Machine-learning estimates, not calculations

With ML-predicted HSE06 hybrid DFT, we obtain for the complex formed by interstitial hydrogen and tungsten at the hafnium position in o-HfO2 [No. 29] a complex binding energy for W_Hf′′ + H_i′ ⇌ (W_Hf-H_i)′′′ (positive = bound) of 0.3 eV. With ML-estimated HSE06 hybrid DFT, we obtain for the complex formed by potassium at the carbon position and cobalt at the carbon position in 4H-SiC a complex binding energy for Co_C^× + K_C^× ⇌ (Co_C-K_C)^× (positive = bound) of 1.94 eV.